Estimated by a model fitted to DFT

Formula; Theory; Remark; Ideal work of separation [J m-2]
HfO₂ (110) (polar orthorhombic hafnia type) covered by Cu (111); ML-r2SCAN+rVV10; this method failed a lab check: a work of adhesion's change between two substrates; 1.36
monoclinic Pd₅B₂ (100)/trigonal HfS₂ (0001); ML-r2SCAN+rVV10; this method failed a lab check: work of separation; 1.16
tetragonal Zr₃GeO₈ (103)/tetragonal Ba₄Sb₂O (101); ML-r2SCAN+rVV10; -; 1.87
trigonal La₂O₂Se (0001)/tetragonal Ba₂ZrO₄ (001); ML-r2SCAN+rVV10; -; 0.62
cubic LaSn₃ (110)/monoclinic SrGa₄O₇ (001); ML-r2SCAN+rVV10; this method failed a lab check: work of separation; 1.76
L12 Ni₃Si (100)/tetragonal MgF₂ (100); ML-r2SCAN+rVV10; this method failed a lab check: work of separation; 0.57
cubic HfRu (110)/B32 LiGa (111); ML-r2SCAN+rVV10; -; 2.18
tetragonal LaOBr (001)/tetragonal SrHBr (001); ML-r2SCAN+rVV10; -; 0.51
cubic LaSe (100)/tetragonal TiAlN₂ (001) [rock salt (100)]; ML-r2SCAN+rVV10; -; 0.96
orthorhombic BaPd (010)/ε-GaSe (0001); ML-r2SCAN+rVV10; this method failed a lab check: work of separation; 0.6
Fm-3m KI(100) on R-3c AlF3(01-12); ML-r2SCAN+rVV10; -; 0.4
I-42m Ag2ZnSnS4(001) on I41/amd TiO2(112); ML-r2SCAN+rVV10; -; 0.47